These calculated values have been blurred a little, so none is exact

[approximate HSE06] w-AlN, Ca_Al-V_Al complex (remark: the host may rearrange around Ca_Al–v_Al(0); the host may rearrange around Ca_Al–v_Al(-1); Ca_Al–v_Al can rearrange into a lower defect): 0/-1 level relative to the VBM = 1.94 eV
[approximate HSE06] α-Al2O3 in R-3c, interstitial Cu adjacent to substitutional La on the Al site (remark: La_Al–Cu_i(+4) may not be converged): binding energy for E_F pinned at the valence band's top = -0.59 eV
[approximate HSE06] rock-salt MgO, complex of Na replacing a Mg atom and Na in place of one Mg atom: binding energy (positive if they attract) (Na_Mg(-1) + Na_Mg(-1) → Na_Mg–Na_Mg(-2)) = -0.42 eV
[approximate r2SCAN] SiC in F-43m, N_Si–V_Si complex, q = +1, 3C, unpaired electrons: 2 (remark: In r2SCAN a form with the empty site further from the guest, or the host further rearranged, lies up to 0.4 eV below the lowest compact form; In r2SCAN the search met a form with two or more host atoms on other elements' sites, 6.0 eV under the path's top; The r2SCAN search in 128 sites also met a path whose top is at only about 4.5 eV): activation energy for migration (in all three dimensions) = 5.92 eV
[approximate HSE06] monoclinic HfO2 in P21/c, vacancy left by a missing O atom paired with one Al atom in place of a host Hf atom at nearest-neighbour distance: complex binding energy, Al_Hf(-1) + v_O(0) → Al_Hf–v_O(-1) = 0.25 eV
[approximate r2SCAN] GaN, Sb_i in the -1 charge state, wurtzite (remark: In r2SCAN a form with the displaced host atom further from the guest, or the host further rearranged, lies up to 0.3 eV below the lowest compact form): migration enthalpy (within the (0 0 1) plane) = 2.45 eV
[approximate HSE06] α-quartz SiO2, aluminum replacing a silicon atom next to magnesium substituting for silicon (remark: the host may rearrange around Al_Si–Mg_Si(+2); the host may rearrange around Mg_Si(+1); a lower state of Mg_Si(+1) may be missing): binding energy at E_F = the valence band's top = 1.73 eV
[approximate r2SCAN] In2O3, Mg on In moving with a neighbouring V_In [-4], bixbyite (remark: The guest and the vacancy have formal charges of one sign, so they may repel, and be kept together only by the definition): migration barrier (in all three dimensions) = 1.49 eV
[approximate HSE06] rhombohedral perovskite LaAlO3, interstitial H atom as a nearest neighbour of the H_i defect (remark: at or just beyond a band edge in HSE06): thermodynamic 0/-2 level above the valence band = 5.38 eV
[approximate r2SCAN] HfZrO4 in Pc, 0 state of the interstitial Pt atom, ordered ferroelectric: migration enthalpy (along [1 0 0]) = 0.79 eV
[approximate HSE06] h-BN in P63/mmc, Mg at a B site paired with N at a B site (remark: Mg_B–N_B(-2) has rearranged away from the named sites; some electrons of Mg_B–N_B(-2) may be the host's own; the host may rearrange around Mg_B–N_B(-2); the host may rearrange around N_B(-1)): complex binding energy with E_F at the conduction band's bottom = 0.89 eV
[approximate r2SCAN] ZrSiO4 in I41/amd, Sn(i) in charge state +4, zircon-type (remark: In r2SCAN a form with the displaced host atom further from the guest, or the host further rearranged, lies up to 0.6 eV below the lowest compact form): migration enthalpy (along [0 0 1]) = 0.65 eV